Rough figures, taken from calculations and perturbed at random.

Within the approximate r2SCAN meta-GGA approximation, the work of separation W_sep without relaxation for the a-Al2O3–Zr3Ni interface (remark: a learned potential made the glass) takes the value about 3.74 J/m^2.
This section concerns In0.125Al0.875P/Al0.25Ga0.75P on GaP(001), whose VBO (In0.125Al0.875P relative to Al0.25Ga0.75P) in approximate HSE06 with spin–orbit coupling is -0.29 eV.
As for Tc solute in Mo at 400 K, the strongest segregation energy with approximate r2SCAN meta-GGA comes out at -0.81 eV.
Evaluating the free energy of grain boundary segregation for K solute in Ta at 800 K with approximate r2SCAN meta-GGA gives -1.9 eV.
The short answer is that the approximate r²SCAN+rVV10 with HSE06 band edges VBO (SrZrO3 relative to ZrOS) for a cubic SrZrO3(110)/cubic ZrOS(110) heterostructure is -1.22 eV.
Going by approximate HSE06 hybrid DFT, the E_bind for neutral pair from neutral constituents (positive if bound) for the complex formed by a N substitutional on P and a Cd substitutional on In in ZB indium phosphide should be 0.0 eV.
At the approximate HSE06 hybrid DFT level, the E_bind for neutral pair from neutral constituents (positive if bound) for the complex formed by Mg at a substitutional site and Mg at a substitutional site in diamond (carbon) is about 2.7 eV.
This section concerns Ir(001)/YAlO3(100) (orthorhombic perovskite type), whose φBn in approximate r²SCAN+rVV10 with HSE06 band edges is 3.79 eV.
Our approximate HSE06 hybrid DFT estimate of the E_bind for Sc_Ga⁰ + Li_i⁺¹ -> (Sc_Ga-Li_i)⁺¹ (positive if bound) for Sc on Ga's site next to interstitial Li in wurtzite GaN (P63mc) is about 0.0 eV.
The lowest total energy found for defects 5.15 Å apart minus that of the nearest pair in the +2 charge state for F on O's site next to Hf on La's site in hexagonal La2O3 (P-3m1), according to approximate r2SCAN meta-GGA, is 0.22 eV.
In the approximate r²SCAN+rVV10 with HSE06 band edges description of a tetragonal Bi2O2Se(103)/cubic CuBr(110) heterostructure, the VBO (Bi2O2Se relative to CuBr) is -1.14 eV.
The CBO (ZnS0.4375Te0.5625 relative to ZnSe) obtained with approximate HSE06 with spin–orbit coupling for a ZnSe/ZnSTe (Te content 56.25%) heterostructure, coherently strained to (001)-oriented GaAs is about 0.5 eV.
With approximate HSE06 hybrid DFT, the interfacial segregation energy relative to bulk GaAs for Be_Ga or Be_In at the In0.25Ga0.75As/GaAs(001) interface (1.56×10¹⁴ atoms/cm²) is 0.0 eV.
With the approximate r²SCAN+rVV10 functional, the interface separation energy for Cu(001)/TaN-terminated Ta2N(−12−11) (ε-Fe2N type) works out to about 3.3 J/m^2.
Checked the approximate r2SCAN meta-GGA migration barrier for 3D diffusion for migration of the Ag_Ta–v_Ta pair in rock salt tantalum carbide (Fm-3m) (remark: The lowest form has the vacancy as far from the guest as the definition allows, so they may repel, and be kept together only by the definition) and got 4.32 eV.
Using approximate HSE06 hybrid DFT, we find that the metastable charge-state transition level (+1/+2) under the CBM for the complex formed by interstitial H and a F substitutional on O in baddeleyite-type hafnia is 0.35 eV.
